ML-r²SCAN+rVV10 with HSE06 band edges gives In(001) [I4/mmm]/Mg3BN3(10-12) [P63/mmc] (remark: this method failed a lab check) an n-type Schottky barrier of 0.56 eV. ML-r²SCAN+rVV10 predicts that amorphous Hf49Si44N7 oxide (remark: a learned potential made the glass) has a Young's modulus E of 95 GPa. ML-r²SCAN+rVV10 gives melt-quenched amorphous Si0.15Te0.43Se0.42 (remark: a learned potential made the glass) a formation energy per atom (E_form) of -0.11 eV per atom. ML-r²SCAN+rVV10 gives the ScS(100) [Fm-3m]/NaTmS2(10-14) [R-3m] interface (remark: this method failed a lab check) a work per unit area to separate the interface into two free surfaces of 0.71 J/m². ML-r²SCAN with HSE06's shift predicts that melt-quenched amorphous As–Sb (10 at.% As and 90 at.% Sb) (remark: a learned potential made the glass; this method failed a lab check) has a predicted band gap energy by the Tauc method of 0.38 eV. ML-DFT-r2SCAN predicts that Y2FeRh2Ir2Cr4 in #10 has a compression modulus of 146 GPa. ML-DFT-r2SCAN predicts that Rb3YF7 in #8 has an average electron effective mass of 14.3 m_e. ML-DFT-r2SCAN gives BaSrMgWO6 in F-43m an E_f of -3.00 eV per atom. ML-r²SCAN+rVV10 gives Ba12CuAu5 in #12 a predicted VBM–CBM gap of 0.00 eV. ML-r²SCAN+rVV10 with HSE06 band edges predicts that Cmcm Al2TiO5(011) on P42/nmc ZrO2(001) has a barrier height for holes going from Al2TiO5 to ZrO2 of 0.52 eV. ML-r²SCAN with hybrid band edges gives a-La0.9Zr0.1O0.94N0.4 deposited on 4H-SiC (remark: a learned potential made the glass; this method failed a lab check) an electron barrier height of -0.33 eV. ML-DFT-HSE06 gives a nitrogen dopant on a selenium site in Mg3Se2S in #9 (remark: further charges may be stable) a (0/-) level relative to the valence band maximum of 0.90 eV.